Surrogate-model predictions for materials that may not exist:

| Compound | Space group | Theory | F_vib including zero-point energy at 200 K [meV/atom] |
|---|---|---|---|
| TlAsF4 | No. 4 | ML-DFT (r2SCAN) | 8.6 |
| Sc4Ti3Cr2O15 | C2/m | ML-DFT (r2SCAN) | 65.3 |
| CdTeO4 | I41/a | ML-DFT (r2SCAN) | 49.9 |
| nickel tin oxide Ni2SnO4 | No. 12 | ML-r²SCAN+U | 57.1 |
| barium hafnium sulfide Ba6HfS8 | No. 225 | ML-DFT (r2SCAN) | -1.3 |
| Ba7Cl2H12 | No. 18 | ML-DFT (r2SCAN) | 67.1 |
| KRb3Nb4Co4Se12O4 | Pmm2 | ML-r²SCAN+U | 6.2 |
| Sr2Al2Ga2WO11 | No. 2 | ML-DFT (r2SCAN) | 60.5 |